Estimated by a model fitted to DFT

Within ML-r²SCAN+rVV10, the Fd-3m Ge (111)/I-42d AgInS2 (110) interface is found to have a work of interfacial separation of 1.14 J/m2.
Within ML-r²SCAN+rVV10, the P4/mmm MnPt (110)/I4/mmm Pa (101) interface is found to have a work of interfacial separation of 4.14 J/m2.
Within ML-r²SCAN+rVV10, the I4/mmm ZrH2 (101)/P-3m1 MgAl2C2 (0001) interface (remark: this method failed a lab check: work of separation) is found to have a work of interfacial separation of 2.47 J/m2.
the P6_3/mmc Sr (0001)/P4_12_12 SiO2 (101) interface was studied in ML-r²SCAN+rVV10 (remark: this method failed a lab check: work of separation), where its work of interfacial separation equals 2.92 J/m2.
Within ML-r²SCAN+rVV10, the P-62m Pd2Si (10-10)/R-3m NaLuS2 (0001) interface (remark: this method failed a lab check: work of separation) is found to have a work of interfacial separation of 0.61 J/m2.
Within ML-r²SCAN+rVV10, the Pm-3m LuMg (110)/P-42_1c Pd4S (100) interface is found to have a work of interfacial separation of 4.36 J/m2.
the P-6m2 WN (10-10)/P4/mmm MnIr (101) interface was studied in ML-r²SCAN+rVV10, where its work of interfacial separation equals 3.02 J/m2.
Within ML-r²SCAN+rVV10, the P6_3/mmc Zr (0001)/Fm-3m LiBr (100) interface (remark: this method failed a lab check: work of separation) is found to have a work of interfacial separation of 0.57 J/m2.
Within ML-r²SCAN+rVV10, Pm-3m Cu3Au(111) on Pnma Sr2Si(010) (remark: this method failed a lab check: work of separation) is found to have a work of interfacial separation of 2.01 J/m2.
Within ML-r²SCAN+rVV10, the P6_3/mmc BaNiO3 (10-10)/R-3m Ba3P2O8 (0001) interface is found to have a work of interfacial separation of 0.77 J/m2.
the Pnma PtSi (100)/F-43m AlAs (100) interface was studied in ML-r²SCAN+rVV10 (remark: this method failed a lab check: work of separation), where its work of interfacial separation equals 2.07 J/m2.
Within ML-r²SCAN+rVV10, the Fm-3m La (111)/Fm-3m Th (110) interface is found to have a work of interfacial separation of 2.04 J/m2.
the C2/m TiO (001)/Pm-3m LuMg (100) interface was studied in ML-r²SCAN+rVV10, where its work of interfacial separation equals 2.86 J/m2.
Within ML-r²SCAN+rVV10, the Im-3m Li (110)/P2_12_12_1 KAs (001) interface (remark: this method failed a lab check: work of separation) is found to have a work of interfacial separation of 0.41 J/m2.
Ce(001) on OsB2(210) (ruthenium diboride structure) was studied in ML-r²SCAN+rVV10 (remark: this method has passed no lab check, and failed one on pairs that react), where its work of separation (WoS) equals 3.8 J/m2.
the I4_1/amd YSi2 (101)/F-43m ScPdSb (110) interface was studied in ML-r²SCAN+rVV10 (remark: this method failed a lab check: work of separation), where its work of interfacial separation equals 1.87 J/m2.